These calculated values have been blurred a little, so none is exact

c-Si, carbon in place of one silicon atom paired with gallium on the silicon site | approximate HSE06 | stabilization energy of the pair in C_Si(0) + Ga_Si(-1) → C_Si–Ga_Si(-1): 0.34 eV
wurtzite ZnO, complex of a Mg_Zn substitution and a sulfur atom occupying an oxygen site | approximate HSE06 | binding energy of the neutral pair: -0.68 eV